Machine-learning estimates, not calculations

Task: estimate the estimated r²SCAN+rVV10 result for I4/mmm HfH2(101) on Immm Rb2PtS2(011) (remark: this method failed a lab check: work of separation).
Answer: work of separation 0.45 J/m²

Q: What does estimated r²SCAN+rVV10 give for bcc Mo(110) on tetragonal AuI(001) (remark: this method failed a lab check: work of separation)?
A: The work of separation is 1.35 J/m².

Task: estimate the estimated r²SCAN+rVV10 result for marcasite-type NiSb₂(010) on trigonal BaMg₂As₂(0001) (remark: this method failed a lab check: work of separation).
Answer: work of separation 0.82 J/m²

Task: estimate the estimated r²SCAN+rVV10 result for rhombohedral NiTiO₃(0001) on trigonal MgAl₂C₂(0001).
Answer: work of separation 1.65 J/m²

Q: What does estimated r²SCAN+rVV10 give for P-6m2 ZrTe(10-10) on Pm-3m LaMg(110)?
A: The work of separation is 1.51 J/m².

Task: estimate the estimated r²SCAN+rVV10 result for R-3m Bi(0001) on Pnma Ni3B(010).
Answer: work of separation 2.11 J/m²

Task: estimate the estimated r²SCAN+rVV10 result for CsCl-type NdHg(110) on cubic Tm₂O₃(110) (remark: this method failed a lab check: work of separation).
Answer: work of separation 2.3 J/m²

Q: What does estimated r²SCAN+rVV10 give for an Al₃Sc(111) coating on thortveitite-structured Sc₂Si₂O₇(110) (remark: this method failed a lab check: a work of adhesion's change between two substrates)?
A: The work of separation is 0.91 J/m².

Q: What does estimated r²SCAN+rVV10 give for cubic Cs₂SnCl₆(110) on monoclinic PbTi₃O₇(100)?
A: The work of separation is 0.38 J/m².

Task: estimate the estimated r²SCAN+rVV10 result for marcasite-type CuSe₂(010) on monoclinic Cu₂GeS₃(010) (remark: this method failed a lab check: work of separation).
Answer: work of separation 0.95 J/m²

Q: What does estimated r²SCAN+rVV10 give for cubic AlP(111)A on orthorhombic Sr₂PdO₃(101)?
A: The work of separation is 1.73 J/m².

Task: estimate the estimated r²SCAN+rVV10 result for cubic ScPt₃(111) on cubic NiMnSb(111).
Answer: work of separation 3.49 J/m²

Task: estimate the estimated r²SCAN+rVV10 result for rhombohedral Ba₂BiSbO₆(011̄2) on tetragonal AgGaSe₂(101).
Answer: work of separation 0.86 J/m²

Q: What does estimated r²SCAN+rVV10 give for a Sb(0001) coating on molybdenum disilicide-structured MoSi₂(110) (remark: this method has passed no lab check, and failed one on pairs that react)?
A: The work of separation is 1.29 J/m².

Q: What does estimated r²SCAN+rVV10 give for bcc Na(100) on delafossite PtCoO₂(011̄2)?
A: The work of separation is 1.38 J/m².

Task: estimate the estimated r²SCAN+rVV10 result for R-3m YOF(01-12) on R-3 BiI3(0001).
Answer: work of separation 0.27 J/m²

Task: estimate the estimated r²SCAN+rVV10 result for tetragonal Zr₉S₂(001) on orthorhombic Ca₂Sn(100) (remark: this method failed a lab check: work of separation).
Answer: work of separation 1.96 J/m²

Task: estimate the estimated r²SCAN+rVV10 result for CsCl-type TmTl(111) on trigonal TiTe₂(0001).
Answer: work of separation 1.47 J/m²

Q: What does estimated r²SCAN+rVV10 give for a Ce(001) coating on rock salt-structured NaF(110) (remark: this method failed a lab check: a work of adhesion's change between two substrates)?
A: The work of separation is 0.76 J/m².

Task: estimate the estimated r²SCAN+rVV10 result for rhombohedral La₂GeI₂(0001) on hexagonal Sc₂O₂S(0001).
Answer: work of separation 0.2 J/m²

Q: What does estimated r²SCAN+rVV10 give for orthorhombic SrRuO₃(010) on orthorhombic FeP₂(101) (remark: this method failed a lab check: work of separation)?
A: The work of separation is 3.03 J/m².

Q: What does estimated r²SCAN+rVV10 give for hexagonal Re(101̄1) on trigonal Ag₂BaS₂(0001) (remark: this method failed a lab check: work of separation)?
A: The work of separation is 1.96 J/m².

Task: estimate the estimated r²SCAN+rVV10 result for cubic RuAl(110) on tetragonal MnAl(201).
Answer: work of separation 3.51 J/m²

Q: What does estimated r²SCAN+rVV10 give for I-42m V3S(110) on Cmcm Ca3VN3(001) (remark: this method failed a lab check: work of separation)?
A: The work of separation is 2.1 J/m².

Task: estimate the estimated r²SCAN+rVV10 result for P63/mmc Ti(0001) on Cmcm Pd3Te2(021).
Answer: work of separation 3.69 J/m²

Q: What does estimated r²SCAN+rVV10 give for F-43m LuNiSb(110) on Fm-3m Li2Se(110)?
A: The work of separation is 1.27 J/m².

Task: estimate the estimated r²SCAN+rVV10 result for MoSi2-type TaNi₂(001) on hexagonal LiO(0001) (remark: this method failed a lab check: work of separation).
Answer: work of separation 2.3 J/m²

Task: estimate the estimated r²SCAN+rVV10 result for cubic GaAs(110) on orthorhombic CaH₂(011).
Answer: work of separation 1.1 J/m²

Q: What does estimated r²SCAN+rVV10 give for Im-3m Cs(110) on R-3 MnTiO3(0001) (remark: this method failed a lab check: work of separation)?
A: The work of separation is 1 J/m².

Task: estimate the estimated r²SCAN+rVV10 result for I4/mmm NbGa3(112) on P63/mmc AlTi4N3(0001).
Answer: work of separation 4.12 J/m²

Q: What does estimated r²SCAN+rVV10 give for cubic Ba₃SnO(110) on columbite CaNb₂O₆(010) (remark: this method failed a lab check: work of separation)?
A: The work of separation is 0.97 J/m².

Q: What does estimated r²SCAN+rVV10 give for cubic PbTiO₃(100) on cubic ZnAl₂O₄(100)?
A: The work of separation is 2.42 J/m².